These calculated values have been blurred a little, so none is exact

Formula; Symmetry; Case; Method; Remark; Result
wurtzite AlN; P63mc; O on N's site next to Sc on Al's site; approximate HSE; -; trap level Et − Ev (+1/0) 4.69 eV
alpha-Al2O3; -; Y on the Al site adjacent to C on the O site; approximate HSE; -; trap level Et − Ev (0/−1) 4.34 eV
romarchite (SnO); -; N on the O site adjacent to In on the Sn site; approximate HSE; -; trap level Et − Ev (0/−1) 0.46 eV
alpha-quartz SiO2; P3221; B on Si's site next to interstitial Cu; approximate HSE; -; trap level Et − Ev (+1/0) 2.69 eV
4H-SiC; P63mc; Mg on Si's site next to Si on C's site; approximate HSE; -; trap level Et − Ev (+3/0) 0.66 eV
hexagonal La2O3; P-3m1; O vacancy; approximate HSE; -; trap level Et − Ev (0/−2) 5.33 eV
cubic GaAs; -; Ga vacancy adjacent to Be on the Ga site; approximate HSE; Be_Ga–v_Ga can rearrange into a lower defect; trap level Et − Ev (−3/−4) 1.59 eV
zinc-blende GaP; F-43m; Te on the P site adjacent to O on the P site; approximate HSE; the host may rearrange around O_P–Te_P(0); trap level Et − Ev (+2/0) 0.7 eV
m-HfO2; -; Y on the Hf site adjacent to C on the O site; approximate HSE; -; trap level Et − Ev (+2/0) 3.21 eV
zinc-blende ZnS; F-43m; H interstitial adjacent to a Zn vacancy; approximate HSE; the host may rearrange around v_Zn–H_i(+1); trap level Et − Ev (+1/−1) 0.63 eV
beta-Ga2O3; -; interstitial O; approximate HSE; -; trap level Et − Ev (0/−2) 3.37 eV
2H-WSe2; -; H interstitial adjacent to Cl on the Se site; approximate HSE; -; trap level Et − Ev (+2/+1) 0.33 eV